P63/mmc MoTe2(0001) on P42/mnm SnO2(101) by ML-r2SCAN+rVV10 with HSE06 band edges -> VBO (MoTe₂ − SnO₂) 2.59 eV
Pm-3m BaZrO3(100) on Pnma SrIn2O4(100) by ML-r2SCAN+rVV10 with HSE06 band edges -> VBO (BaZrO₃ − SrIn₂O₄) 0.35 eV
CsAuCl₃(112)/ZnTe(110) heterojunction, coincidence cell 3 by ML-r2SCAN+rVV10 with HSE06 band edges -> VBO (CsAuCl₃ − ZnTe) -0.99 eV
Pm-3m BaSnO3(100) on Pm-3m SrTiO3(110), fit 2 by ML-r2SCAN+rVV10 with HSE06 band edges -> VBO (BaSnO₃ − SrTiO₃) -0.22 eV
RbLaO₂(0001)/4H SiC(10-10) heterojunction, coincidence cell 3 by ML-r2SCAN+rVV10 with HSE06 band edges -> VBO (RbLaO₂ − SiC) 1.36 eV
ferroelectric orthorhombic HfO₂(100)/Cu₂SnS₃(010) heterojunction, coincidence cell 2 by ML-r2SCAN+rVV10 with HSE06 band edges -> VBO (HfO₂ − Cu₂SnS₃) -3.32 eV
SiO₂(100) [I-42d]/Sr₃P₄(010) heterojunction by ML-r2SCAN+rVV10 with HSE06 band edges -> VBO (SiO₂ − Sr₃P₄) -4.83 eV
I4/mmm Ba2ZnN2(001) on Pnma TcP3(100) by ML-r2SCAN+rVV10 with HSE06 band edges -> VBO (Ba₂ZnN₂ − TcP₃) 0.38 eV